Surrogate-model predictions

## bulk 2H-MoS2, Ti occupying one Mo site in the first coordination shell of K occupying one Mo site
estimated HSE06 results
binding energy of the -2 complex: 0.74 eV

## monoclinic HfO2, complex of Ta at a Hf site and a Ti_Hf substitution
ML-predicted HSE06 results
remark: shallow levels aren't counted
thermodynamic 0/-1 level above the valence band: 4.78 eV

## cuprite (Cu2O), first-neighbour pair formed by a single Cl atom replacing O and N occupying one O site
ML-predicted HSE06 results
binding energy for Cl_O(+1) + N_O(-1) → Cl_O–N_O(0): 0.49 eV

## 2H-WSe2, In atom occupying a W site beside Be at a W site
ML-predicted HSE06 results
association energy for Be_W(-1) + In_W(-1) → Be_W–In_W(-2): 0.43 eV

## cubic BAs (F-43m), C at a site normally held by B in the first coordination shell of an extra Cl atom between lattice sites
surrogate HSE06 results
energy lowering upon pairing, C_B(+1) + Cl_i(-1) → C_B–Cl_i(0): 1.26 eV

## monoclinic ZrO2, In occupying one Zr site adjacent to N at a site normally held by O
estimated HSE06 results
binding energy (positive if they attract) (between neutral defects): 1.95 eV

## 4H-SiC, V_Si defect and the Cr-on-Si substitution side by side
estimated HSE06 results
remark: shallow levels aren't counted
(-3/-4) level measured from the valence band maximum: 3.04 eV

## zinc-blende ZnTe, substitutional In on the Zn site directly beside the Ni_Zn substitutional defect
ML-predicted HSE06 results
binding energy (positive if they attract) (between neutral defects): 1.44 eV

## silicon, gallium at a silicon site next to selenium replacing a silicon atom
estimated HSE06 results
binding energy, neutral complex from neutral partners: 1.89 eV

## tetragonal SrTiO3 (I4/mcm), sulfur in place of one oxygen atom beside a carbon atom occupying a strontium site
ML-estimated HSE06 results
remark: shallow levels aren't counted
transition level for +8/+6 relative to the VBM: 0.93 eV

## α-quartz SiO2, P_Si-K_i pair
ML-estimated HSE06 results
remark: shallow levels aren't counted
+2/0 ionization level above the VBM: 4.36 eV

## zinc-blende GaP, Se atom occupying a P site next to W at a Ga site
estimated HSE06 results
remark: shallow levels aren't counted
+1/0 level below the conduction band minimum: 0.86 eV

## hafnon, HfSiO4, nearest-neighbour pair of Al substituting for Si and substitutional Re on the Hf site
estimated HSE06 results
remark: shallow levels aren't counted
transition level above valence band (+1/0): 2.9 eV

## A-type La2O3, Al_La-Mg_La pair
surrogate HSE06 results
remark: shallow levels aren't counted
distance of the +1/-1 level below the conduction band: 4.42 eV

## α-Al2O3 (R-3c), nearest-neighbor pair of a Re_Al substitution and substitutional Hf on the Al sublattice
ML-estimated HSE06 results
charge-neutral pair binding energy: 1.74 eV

## bulk hexagonal BN, single C atom replacing N in the first coordination shell of Zr substituting for B
ML-HSE06 results
remark: shallow levels aren't counted
energy of the 0/-1 transition above the valence band top: 5.08 eV